Estimated by a model fitted to DFT

Within ML-predicted r2SCAN+rVV10, NiSi(111)/SrGa$_{4}$(112) is found to have a work of separation per unit area of 2.26 J m-2. Pm-3m BaNbO3(100) on P63/mmc PtSn(10-10) was studied in ML-predicted r2SCAN+rVV10, where its work of separation per unit area equals 1.33 J m-2. Within ML-predicted r2SCAN+rVV10, Cmc21 K2S3(100) on Fddd Ag2SeO4(011) is found to have a work of separation per unit area of 0.83 J m-2. Within ML-predicted r2SCAN+rVV10, NbB(001)/InGaSb$_{2}$(112) [zincblende (110)] (remark: this method failed a lab check: work of separation) is found to have a work of separation per unit area of 1.99 J m-2. TiB$_{2}$(10$\bar{1}$1)/Ti$_{3}$InN(100) was studied in ML-predicted r2SCAN+rVV10, where its work of separation per unit area equals 3.84 J m-2. R-3m RbHoO2(10-14) on F-43m LiAlSi(110) was studied in ML-predicted r2SCAN+rVV10, where its work of separation per unit area equals 0.71 J m-2. Pm-3m NdCd(100) on Ima2 Ba2In2O5(100) was studied in ML-predicted r2SCAN+rVV10 (remark: this method failed a lab check: work of separation), where its work of separation per unit area equals 4.29 J m-2. Pm-3m RuAl(110) on P42/mnm GeO2(110) was studied in ML-predicted r2SCAN+rVV10 (remark: this method failed a lab check: work of separation), where its work of separation per unit area equals 1.44 J m-2. YbIn(110)/SiSe$_{2}$(110) was studied in ML-predicted r2SCAN+rVV10 (remark: this method failed a lab check: work of separation), where its work of separation per unit area equals 0.67 J m-2. Within ML-predicted r2SCAN+rVV10, FePt(001)/Pb$_{2}$ZrTiO$_{6}$(110) [perovskite (100)] (remark: this method failed a lab check: work of separation) is found to have a work of separation per unit area of 1.67 J m-2. Mo$_{2}$B(211)/cubic C(110) was studied in ML-predicted r2SCAN+rVV10 (remark: this method failed a lab check: work of separation), where its work of separation per unit area equals 5.22 J m-2. MoC(11$\bar{2}$0)/CoGe$_{2}$(201) was studied in ML-predicted r2SCAN+rVV10, where its work of separation per unit area equals 3.16 J m-2.